Compound; Symmetry; System; Functional; Remark; Charge-state transition level (0/−) referenced to the VBM [eV]
MgZn7O8; P3m1; C on O's site; ML-r2SCAN with HSE06 band edges; further charges may be stable; 2.38
tetragonal GaCd2AgSe4; I-42m; indium incorporated on the cadmium sublattice; ML-r2SCAN+rVV10 with HSE06 band edges; further charges may be stable; 1.74
triclinic Ge7Si25; P1; boron incorporated on the germanium sublattice; ML-r2SCAN with HSE06 band edges; further charges may be stable; 0.02
cubic SrSe; Fm-3m; nitrogen incorporated on the selenium sublattice; ML-HSE06; further charges may be stable; 1.48
K2Ca2IrO6; C2/m; O vacancy; ML-r2SCAN with HSE06 band edges; further charges may be stable; 2.01
monoclinic AlNaTe2; C2/c; aluminum-site vacancy; ML-HSE06; further charges may be stable; 0.80
tetragonal Ta2Ti2O9; I4_1/amd; carbon incorporated on the oxygen sublattice; ML-HSE06; further charges may be stable; 2.73
YNbO4; C2/c; Zr on Nb's site; ML-DD-RSH-CAM; further charges may be stable; 1.67